Estimates, from a fitted model

# ML-estimated band gap [eV]; ML-estimated enthalpy of formation [eV/atom]; ML-estimated thermal conductivity k [W/(m K)]
TlZn4Ga5S12 3.2, -0.93, 2.16
Ag₃HTe 1.0, 0.00, 0.85
As₆Be₁₂RbS₅Sc 1.5, -0.75, 4.29
AgAlGeSe₄ 2.2, -0.57, 0.71
Mn0.08TePb0.92 0.40, -0.36, 1.53
Ag₂S₂Tl 1.1, -0.19, 4.18
O₁₄P₂SrTa₃ 4.1, -2.96, 2.09
CoGeP3O11 3.8, -2.20, 2.94